Surrogate-model predictions

Crystal  Symmetry  System  Method  Result
α-Al2O3  R-3c, no. 167  (Fe_Al–B_Al) defect complex  estimated HSE06 hybrid DFT  complex binding energy (positive if bound) for (B_Al-Fe_Al)[-] from B_Al[0] + Fe_Al[-] 0.39 eV
α-quartz SiO2  P3221  F on O's site next to interstitial Li  ML-estimated HSE06 hybrid DFT  complex binding energy (positive if bound) for neutral pair from neutral constituents 4.28 eV
wurtzite AlN  -  (P_N–Ca_Al) defect complex  surrogate HSE06 hybrid DFT  complex binding energy (positive if bound) for EF at the VBM 3.12 eV
B4 ZnO  -  (Lu_Zn–Cu_Zn) defect complex  ML-estimated HSE06 hybrid DFT  complex binding energy (positive if bound) for neutral pair from neutral constituents 0.4 eV
zinc-blende GaAs  F-43m  Ga on As's site next to interstitial Fe  surrogate HSE06 hybrid DFT  complex binding energy (positive if bound) for (Ga_As-Fe_i)[+] from Ga_As[0] + Fe_i[+] 0.72 eV
zinc blende SiC  -  (Sb_Si–B_Si) defect complex  ML-predicted HSE06 hybrid DFT  complex binding energy (positive if bound) for EF at midgap 0.62 eV
β-Ga2O3  C2/m, no. 12  (Zr_Ga–F_O) defect complex  ML-predicted HSE06 hybrid DFT  complex binding energy (positive if bound) for EF at midgap -0.62 eV
rutile SnO2  -  (Te_O–Sb_Sn) defect complex  surrogate HSE06 hybrid DFT  complex binding energy (positive if bound) for (Sb_Sn-Te_O)[3+] from Sb_Sn[+] + Te_O[2+] -0.69 eV
CaF2  Fm-3m, no. 225  (Sn_Ca–Ag_Ca) defect complex  ML-predicted HSE06 hybrid DFT  complex binding energy (positive if bound) for (Ag_Ca-Sn_Ca)[3+] from Ag_Ca[+] + Sn_Ca[2+] -0.3 eV
zircon-type HfSiO4  -  (S_O–Ga_Hf) defect complex  ML-HSE06 hybrid DFT  complex binding energy (positive if bound) for (Ga_Hf-S_O)[3+] from Ga_Hf[-] + S_O[4+] 3.46 eV
wurtzite GaN  P63mc  I on N's site next to Mn on Ga's site  ML-predicted HSE06 hybrid DFT  complex binding energy (positive if bound) for EF at the CBM 1.09 eV
monoclinic HfO2  P21/c  Fe on Hf's site next to Sc on Hf's site  ML-predicted HSE06 hybrid DFT  complex binding energy (positive if bound) for neutral pair from neutral constituents 0.56 eV